# Output of a DFT surrogate for real and hypothetical materials

ML-r2SCAN+rVV10 with HSE06 band edges run on sodium antimonide (10-10)/calcium fluoride (110) junction, fit 3 finished: valence-band edge of Na3Sb above that of CaF2 = 6.22 eV